A fitted model's guesses for possibly hypothetical materials (not first-principles results)

ML-r2SCAN meta-GGA predicts that AgHgMg4 (space group Pmc21, orthorhombic) has a resistivity at 300 K of 8.7 μΩ cm.

ML-r²SCAN+rVV10 with HSE06 band edges gives Fm-3m PbTe (110) deposited on I4mm BaSrTi2O6 (100) [perovskite (110)] a valence offset (film less substrate) of 2.67 eV.

ML-DFT (PBEsol) predicts that HfN (space group Fm-3m, cubic) has a resistivity at 300 K of 11.1 μΩ cm.

ML-r2SCAN meta-GGA predicts that ordered Y2MgZr0.25Ti0.75N (space group P-3m1, trigonal) has a formation energy of -0.79 eV per atom.

ML-r2SCAN meta-GGA predicts that tin dissolved at low concentration in Cu (space group Fm-3m, cubic) has a heat of solution from its element of 0.53 eV.

ML-r2SCAN meta-GGA gives Al2Sc3Si2 (space group Immm, orthorhombic) a resistivity at 300 K of 28.9 μΩ cm.

ML-r²SCAN+rVV10 with HSE06 band edges predicts that the Pnma NiSi (111)/Ima2 Ca2Ga2O5 (010) interface, fit 2 (remark: this method failed a lab check) has an electron barrier of 0.95 eV.

ML-r²SCAN+rVV10 predicts that the Ca3O2Se (023) surface (space group Cmcm, orthorhombic) has an ionization potential of 4.05 eV.

ML-r2SCAN meta-GGA gives KRb2LiMnRhF12 (space group P3m1) a mean electron effective mass of 21.7 electron masses.

ML-r2SCAN meta-GGA predicts that Tm2Ti4SO14 (space group P-1) has a hole mass of 6.3 m_e.

ML-r²SCAN+U gives AsO16Se2V4 (space group P-1, triclinic) a hole mass of 8.9 m_e.

ML-r²SCAN with HSE06 band edges predicts that Pd in contact with Ge (001) (remark: this method failed a lab check) has an electron barrier of 0.63 eV.

ML-r²SCAN+rVV10 with HSE06 band edges gives P63/mmc WSe2 (0001) deposited on I4/mmm Ba2ZrO4 (001) a valence offset (film less substrate) of 0.24 eV.

ML-r²SCAN+rVV10 gives LuPO3 (space group P21/m) a hole mass of 1.27 m_e.

ML-r2SCAN meta-GGA predicts that a neutral carbon vacancy defect (Vac_C) in C6HfTa5 (space group C2/m, monoclinic) (C-rich conditions) has a formation energy of 0.58 eV.

ML-r²SCAN+rVV10 gives amorphous Au57In25Si18 oxide (remark: a learned potential made the glass) a formation energy of -1.57 eV/atom.